ML estimates for real and hypothetical materials (not first-principles results)

C3 N6 Sm2 in R-3c; ML-r2SCAN+rVV10; B0: 77 GPa
1:2 ordered perovskite Ba3MgNb2O9 (10-12) on top of bcc Nb (110); ML-r2SCAN+rVV10 (remark: this method failed a lab check); work of separation: 2.2 J/m^2